ML-HSE06 + SOC predicts that GaAs0.5625Sb0.4375/Al0.25Ga0.75Sb on InP(001) (remark: this method failed a lab check) has a VBO (GaAs0.5625Sb0.4375 − Al0.25Ga0.75Sb) of -0.37 eV.
ML-HSE06 + SOC gives the Ga0.3125Al0.6875As/Sn0.0625Ge0.9375 heterojunction grown on AlAs0.5P0.5(001) (remark: this method failed a lab check) a VBO (Al0.6875Ga0.3125As − Ge0.9375Sn0.0625) of -1.20 eV.